ordered Mg0.2Zn0.8O (space group Imm2) was studied in ML-r2SCAN, where its electron effective mass equals 0.25 mₑ. Po2RaSr (space group R-3m) was studied in ML-r2SCAN+rVV10, where its electron effective mass equals 0.3 mₑ. ordered BeAl0.25Ga1.75S4 (space group I-4) was studied in ML-r2SCAN, where its electron effective mass equals 0.4 mₑ. Mn4Nb2Fe3Bi3O22 (space group C2/m) was studied in ML-r2SCAN+U, where its electron effective mass equals 2.3 mₑ. Within ML-r2SCAN, AgCd2F8V (space group P-1) is found to have an electron effective mass of 6 mₑ. Ba2CoCs2O2Se2 (space group I4/mmm) was studied in ML-r2SCAN, where its electron effective mass equals 2.5 mₑ. O6Tl2W (space group Pbca) was studied in ML-r2SCAN, where its electron effective mass equals 0.3 mₑ. H16N2O3Pb13 (space group P-1) was studied in ML-r2SCAN+rVV10, where its electron effective mass equals 0.5 mₑ.